Formula, Symmetry, Method, mh [mₑ]
KLiBeTe2, No. 119, ML-r²SCAN, 0.7